A fitted model's guesses for materials that may not exist

ML-r2SCAN+rVV10 shifted to the HSE06 gap run on rubidium chromium tin selenide RbCrSnSe4 (Pm) finished: birefringence Δn at long wavelengths = 0.34